Values estimated by a neural network for possibly hypothetical materials.

NaNiPO4 (space group Fdd2) | ML-r2SCAN+U | ΔEf: -2.18 eV per atom
orthorhombic Bi10 Nb48 Si5 Tl1 (space group Pmc21, #26) | ML-r2SCAN | ΔEf: -0.16 eV per atom
orthorhombic Ba5 S1 Se4 (space group Immm, #71), native Se interstitial (Se_i), growth conditions giving the lowest defect formation energy | ML-r2SCAN+rVV10 with HSE06 band edges (remark: further charges may be stable) | energy of defect formation with the Fermi level at the gap centre: 1.27 eV
NbOs2 (space group Cmmm) | ML-r2SCAN | plasma energy ħω_p: 5.95 eV